Rough figures, taken from calculations and perturbed at random

formula, space group, case, theory, remark, result
wurtzite BeO, -, beryllium divacancy (V_Be–V_Be), approximate HSE, v_Be–v_Be can rearrange into a lower defect, (-/2-) double acceptor level below the conduction band 7.7 eV
HfZrO4, Pc, "C on O's site next to Sr on Hf's site, an ordered alloy", approximate HSE, C_O–Sr_Hf(+4) may not be converged; the host may rearrange around C_O–Sr_Hf(+2), (4+/2+) transition level below the conduction band 2.3 eV
GaN, -, N–N defect pair (N_i–N_i), approximate HSE, at or just beyond a band edge in HSE06, acceptor ionization energy (0/-) 3.82 eV
InGaZnO4, P2/m, "O–Si defect pair (O_i–Si_Ga), long-range-ordered alloy", approximate HSE, -, (+/-) transition level above the valence band 2.4 eV
monoclinic HfO2, P2_1/c, Y–In defect pair (Y_Hf–In_Hf), approximate HSE, the host may rearrange around In_Hf–Y_Hf(0), "binding energy of the complex (neutral pair from neutral constituents, > 0 is attractive) 1.47 eV"
Y2O3, Ia-3, "K migration by the interstitial mechanism, bixbyite, charge +1", approximate HSE, -, migration barrier in all three dimensions 1.38 eV
C-type Sc2O3, -, vacancy–Zr defect pair (V_O–Zr_Sc), approximate HSE, -, (3+/2+) triple donor level above the valence band 2.9 eV
monoclinic ZrO2, P21/c, F on O's site next to a vacancy of O, approximate HSE, -, "binding energy of the complex (neutral pair from neutral constituents, > 0 is attractive) -0.23 eV"
zinc-blende GaAs, F-43m, Cu on Ga's site next to Ga on As's site, approximate HSE, Cu_Ga–Ga_As can rearrange into a lower defect, "binding energy of the complex (Fermi level at the conduction band minimum, > 0 is attractive) -0.56 eV"
MgO, -, H–F defect pair (H_i–F_O), approximate HSE, -, "binding energy of the complex ((F_O-H_i)^{2+} formed from F_O^{+} + H_i^{+}, > 0 is attractive) -0.65 eV"
BN, P63/mmc, "As migration by the vacancy mechanism, hexagonal, on N's site, paired with a vacancy of N, charge +1", approximate HSE, -, 2D migration barrier in the (0 0 1) plane 5.23 eV
α-quartz SiO2, P3_221, "S_i migration, q = -2", approximate HSE, -, barrier to migration in the [0 0 1] direction 0.52 eV
α-SnO, -, H–N defect pair (H_i–N_O), approximate HSE, -, "binding energy of the complex (Fermi level in the middle of the gap, > 0 is attractive) 0.63 eV"
β-Si3N4, -, O–B defect pair (O_N–B_Si), approximate HSE, -, "binding energy of the complex (Fermi level at the valence band maximum, > 0 is attractive) 0.99 eV"
CdTe, -, vacancy–In defect pair (V_Cd–In_Cd), approximate HSE, -, "binding energy of the complex ((In_Cd-V_Cd)^{-} formed from In_Cd^{+} + V_Cd^{2-}, > 0 is attractive) 0.59 eV"
Si, -, S–Pt defect pair (S_Si–Pt_Si), approximate HSE, -, "binding energy of the complex ((Pt_Si-S_Si)^{+} formed from Pt_Si^{0} + S_Si^{+}, > 0 is attractive) 1.4 eV"
bcc Ta, Im-3m, H_i migration, approximate r²SCAN, -, migration barrier in all three dimensions 0.14 eV
HfSiO4, I4_1/amd, N–La defect pair (N_O–La_Hf), approximate HSE, -, "binding energy of the complex (neutral pair from neutral constituents, > 0 is attractive) 1.89 eV"
4H-SiC, P63mc, Ge on Si's site next to P on C's site, approximate HSE, -, "binding energy of the complex (Fermi level in the middle of the gap, > 0 is attractive) 0.08 eV"
C, Fd-3m, P–As defect pair (P_C–As_C), approximate HSE, As_C–P_C(0) has rearranged away from the named sites; the host may rearrange around As_C–P_C(0), "binding energy of the complex (neutral pair from neutral constituents, > 0 is attractive) 1.63 eV"
TiO2, I41/amd, "Li migration by the interstitial mechanism, anatase, charge +1", approximate HSE, -, migration barrier in all three dimensions 0.86 eV
zircon-type ZrSiO4, I4_1/amd, "C_i migration, q = +4", approximate r²SCAN, -, barrier to migration in the [0 0 1] direction 2.02 eV
zinc-blende ZnS, F-43m, vacancy of S next to a vacancy of S, approximate HSE, -, "binding energy of the complex ((V_S-V_S)^{0} formed from V_S^{0} + V_S^{0}, > 0 is attractive) 0.45 eV"
diamond-cubic Ge, Fd-3m, C on Ge's site next to S on Ge's site, approximate HSE, -, "binding energy of the complex ((C_Ge-S_Ge)^{0} formed from C_Ge^{0} + S_Ge^{0}, > 0 is attractive) 0.75 eV"
bixbyite In2O3, Ia-3, Mg–Hf defect pair (Mg_In–Hf_In), approximate HSE, -, "binding energy of the complex ((Hf_In-Mg_In)^{+} formed from Hf_In^{+} + Mg_In^{0}, > 0 is attractive) -0.14 eV"
ZnSe, -, Cl–Cl defect pair (Cl_Se–Cl_Se), approximate HSE, the host may rearrange around Cl_Se–Cl_Se(0), (2+/0) transition level above the valence band 1.55 eV
alpha-Al2O3, R-3c, Fe on Al's site, approximate HSE, -, (-/2-) double acceptor level above the valence band 7.99 eV
A-La2O3, -, vacancy–F defect pair (V_O–F_O), approximate HSE, -, "binding energy of the complex ((F_O-V_O)^{3-} formed from F_O^{-} + V_O^{2-}, > 0 is attractive) 0.6 eV"
beta-Ga2O3, C2/m, Ge–Be defect pair (Ge_Ga–Be_Ga), approximate HSE, -, "binding energy of the complex ((Be_Ga-Ge_Ga)^{+} formed from Be_Ga^{0} + Ge_Ga^{+}, > 0 is attractive) 0.4 eV"
zinc-blende InP, F-43m, Cd on In's site next to Zn on In's site, approximate HSE, the host may rearrange around Cd_In–Zn_In(0), "binding energy of the complex ((Cd_In-Zn_In)^{0} formed from Cd_In^{-} + Zn_In^{-} + 2 h⁺, > 0 is attractive) 0.09 eV"
AlN, -, Ge–Ge defect pair (Ge_Al–Ge_Al), approximate HSE, the host may rearrange around Ge_Al–Ge_Al(-2), (0/2-) transition level above the valence band 5.06 eV
cuprite Cu2O, -, N–Cl defect pair (N_O–Cl_O), approximate HSE, Cl_O–N_O can rearrange into a lower defect, (+/0) donor level above the valence band 0.19 eV